Al2 Sn2 Zr1 [Cmcm, No. 63] / ML-r2SCAN / ratio of bulk to shear moduli (K/G): 1.64
Ba7 Hg8 O16 Ra1 [Cm, No. 8] / ML-r2SCAN / ratio of bulk to shear moduli (K/G): 3.17
K2SrGeS4 [R3c] / ML-r2SCAN / ratio of bulk to shear moduli (K/G): 1.86
ScMgRuPd [P4mm] / ML-r2SCAN / ratio of bulk to shear moduli (K/G): 2.18
As2 Cu1 H4 O4 [P21/c, No. 14] / ML-r2SCAN+rVV10 / ratio of bulk to shear moduli (K/G): 1.76
Rh6 Sn1 Ti5 [Immm, No. 71] / ML-r2SCAN / ratio of bulk to shear moduli (K/G): 2.57
MgNiGeO4 [P4122] / ML-r2SCAN / ratio of bulk to shear moduli (K/G): 2.00
C5H7N11O6 [P-1, No. 2] / ML-r2SCAN+U / ratio of bulk to shear moduli (K/G): 2.26
Mg2 Pt9 Ta1 [P4/mmm, No. 123] / ML-r2SCAN / ratio of bulk to shear moduli (K/G): 2.28
Ga3 Ir1 Ni2 [P4/mmm, No. 123] / ML-r2SCAN / ratio of bulk to shear moduli (K/G): 3.29
Hf3 O36 Ra16 Rh8 Zr1 [P321, No. 150] / ML-r2SCAN / ratio of bulk to shear moduli (K/G): 2.24
Bi1 La2 N3 Sc6 Ti3 [R-3m, No. 166] / ML-r2SCAN / ratio of bulk to shear moduli (K/G): 1.78
RbSnVS4 [Pnma] / ML-r2SCAN+rVV10 / ratio of bulk to shear moduli (K/G): 2.00
Ga5 Ge1 Sr1 Zn4 [P-6m2, No. 187] / ML-r2SCAN / ratio of bulk to shear moduli (K/G): 3.09
N3 Sc3 V1 [Cmcm, No. 63] / ML-r2SCAN / ratio of bulk to shear moduli (K/G): 1.43
As2 Ca1 Zr1 [P-3m1, No. 164] / ML-r2SCAN / ratio of bulk to shear moduli (K/G): 1.48